At the ML-r²SCAN level, a Pr₂SeO₆(120) slab [P2₁2₁2₁, no. 19] shows an adsorption energy of OH calculated with the r²SCAN functional of 0.77 eV.

At the ML-r²SCAN level, Sc₃AgAu [P3̄m1, no. 164] shows a ħω_p of 2.91 eV.